Surrogate-model predictions

Compound & Method & Remark & Work of separation (WoS) [J/m^2] \\
\hline
hexagonal Co(101̄0)/delafossite PtCoO₂(0001) stack & ML-predicted r²SCAN+rVV10 & - & 5.22 \\
body-centered tetragonal In(110)/β-WP₂(021) stack & ML-predicted r²SCAN+rVV10 & - & 1.37 \\
hexagonal SrPd₅(0001)/rhombohedral LiCoO₂(0001) stack & ML-predicted r²SCAN+rVV10 & this method failed a lab check: work of separation & 1.21 \\
orthorhombic NiGe(001)/ferroelectric orthorhombic HfO₂(100) stack & ML-predicted r²SCAN+rVV10 & this method failed a lab check: work of separation & 0.91 \\